Estimated by a model fitted to DFT

ML-r2SCAN+rVV10 run on TbHg(110)/YZn(100) interface finished: work of separation = 2.38 J/m²
ML-r2SCAN+rVV10 run on ZnAl2O4(111)/LaGaO3(110) interface finished: work of separation = 2.96 J/m²